rubidium calcium fluoride Rb4CaF6 (R-3c) by ML-r2SCAN shifted to the HSE06 gap → Abbe number Vd 95